Estimated by a model fitted to DFT

[ML-predicted HSE] polar orthorhombic hafnia in Pca21, orthorhombic, Cu-Al pair (Cu(i)–Al(Hf)): pair binding energy (isolated defects minus complex) for Al(Hf)[0] + Cu(i)[+3] ⇌ (Al(Hf)-Cu(i))[+3] = 1.06 eV
[ML-estimated HSE] h-boron nitride, Ni-Mo pair (Ni(i)–Mo(B)): pair binding energy (isolated defects minus complex) for neutral pair from neutral constituents = 1.82 eV
[ML-HSE] 4H-silicon carbide in P63mc, hexagonal, Ga-Ba pair (Ga(C)–Ba(C)): pair binding energy (isolated defects minus complex) for Ba(C)[−1] + Ga(C)[−1] ⇌ (Ba(C)-Ga(C))[−2] = 0.31 eV
[ML-estimated HSE] quartz (silica) in P3221, trigonal, Na-Ge pair (Na(Si)–Ge(Si)): pair binding energy (isolated defects minus complex) for n-type limit, EF = Ec = -0.47 eV